K3Na20O28Ta3V4 (No. 15) by ML-r²SCAN with spin–orbit coupling => SOC-induced spin-splitting parameter α (conduction band) 0.0000 eV Å